Q: What does ML-r2SCAN with HSE06 band edges give for Pt2Ge in contact with N-terminated diamond(001) (remark: this method failed a lab check)?
A: The electron barrier is 3.25 eV.